ML-r²SCAN predicts that amorphous Si43La32Sr15Y10 oxynitride with 6% N (remark: a learned potential made the glass) has a predicted band gap including tail states of 3.89 eV.
ML-HSE06 gives amorphous LaSiAlON (22.5 at.% La, 13.3 at.% Si, 5.8 at.% Al, 36.8 at.% O and 21.6 at.% N) (remark: a learned potential made the glass) a predicted band gap including tail states of 3.81 eV.
ML-r²SCAN predicts that amorphous tantalum silicon titanium oxide (Ta0.61Si0.35Ti0.04O2.305) (remark: a learned potential made the glass) has a predicted band gap including tail states of 3.73 eV.
ML-r2SCAN+D3 predicts that amorphous Se-Ge-Sb (31 at.% Ge and 17 at.% Sb, balance Se) (remark: a learned potential made the glass) has a predicted E_gap (excl. tail states) of 1.39 eV.
ML-HSE06 gives amorphous Si-Sc-Y-O (cation ratio Si:Sc:Y = 83:14:3) (remark: a learned potential made the glass) a predicted band gap including tail states of 5.90 eV.
ML-r²SCAN predicts that amorphous Mg68Si32 oxynitride with 17% N (remark: a learned potential made the glass) has a predicted band gap including tail states of 3.15 eV.
ML-r²SCAN gives amorphous S36Ti32La32 oxynitride with 8% N (remark: a learned potential made the glass) a predicted band gap including tail states of 2.71 eV.
ML-r²SCAN predicts that amorphous aluminum tantalum silicon oxide (Al0.59Ta0.33Si0.08O1.87) (remark: a learned potential made the glass) has a predicted band gap including tail states of 3.86 eV.
ML-HSE06 predicts that amorphous Te-As-Sb-Se (28 at.% As, 22 at.% Sb and 12 at.% Se, balance Te) (remark: a learned potential made the glass) has a predicted E_gap (excl. tail states) of 1.40 eV.
ML-HSE06 predicts that amorphous Si-Ga (29 at.% Ga, balance Si) (remark: a learned potential made the glass) has a predicted E_gap (excl. tail states) of 2.06 eV.
ML-r2SCAN+D3 predicts that amorphous As-Se-S-Si-Ga (23 at.% Se, 22 at.% S, 11 at.% Si and 9 at.% Ga, balance As) (remark: a learned potential made the glass) has a predicted E_gap (excl. tail states) of 1.75 eV.
ML-r²SCAN predicts that amorphous silicon aluminum titanium oxide (Si0.72Al0.16Ti0.12O1.92) (remark: a learned potential made the glass) has a predicted band gap including tail states of 3.31 eV.
ML-r²SCAN gives amorphous tantalum silicon yttrium titanium oxide (Ta0.57Si0.26Y0.1Ti0.07O2.235) (remark: a learned potential made the glass) a predicted band gap including tail states of 3.57 eV.
ML-r²SCAN gives amorphous Mg37Ga32Al31 oxide (remark: a learned potential made the glass) a predicted band gap including tail states of 3.43 eV.
ML-HSE06 predicts that amorphous Te-Sb-Ga-S-As (28 at.% Sb, 11 at.% Ga, 11 at.% S and 9 at.% As, balance Te) (remark: a learned potential made the glass) has a predicted E_gap (excl. tail states) of 1.44 eV.
ML-HSE06 gives amorphous Si-Mg-Ti-O (cation ratio Si:Mg:Ti = 76:18:6) (remark: a learned potential made the glass) a predicted band gap including tail states of 4.61 eV.
ML-HSE06 gives amorphous Ge20Ga7Te41S32 (remark: a learned potential made the glass) a predicted E_gap (excl. tail states) of 1.63 eV.
ML-r2SCAN+D3 predicts that amorphous As-Ga-Sb-Si (28 at.% Ga, 27 at.% Sb and 12 at.% Si, balance As) (remark: a learned potential made the glass) has a predicted E_gap (excl. tail states) of 1.40 eV.
ML-r2SCAN+D3 predicts that amorphous As19Ge5Se76 (remark: a learned potential made the glass) has a predicted E_gap (excl. tail states) of 1.66 eV.
ML-r²SCAN predicts that amorphous SiTiAlON (21.7 at.% Si, 9.4 at.% Ti, 5.1 at.% Al, 52.4 at.% O and 11.5 at.% N) (remark: a learned potential made the glass) has a predicted band gap including tail states of 2.23 eV.
ML-r2SCAN+D3 gives amorphous Te-Sb-Si-Se-Ge (22 at.% Sb, 22 at.% Si, 12 at.% Se and 7 at.% Ge, balance Te) (remark: a learned potential made the glass) a predicted E_gap (excl. tail states) of 1.21 eV.
ML-HSE06 gives amorphous SiLaAlON (27.9 at.% Si, 8.4 at.% La, 1.9 at.% Al, 42.6 at.% O and 19.1 at.% N) (remark: a learned potential made the glass) a predicted band gap including tail states of 4.47 eV.
ML-HSE06 gives amorphous S-Si (11 at.% Si, balance S) (remark: a learned potential made the glass) a predicted E_gap (excl. tail states) of 3.42 eV.
ML-HSE06 predicts that amorphous Si51Sc27Ta16Ti6 oxynitride with 36% N (remark: a learned potential made the glass) has a predicted band gap including tail states of 3.52 eV.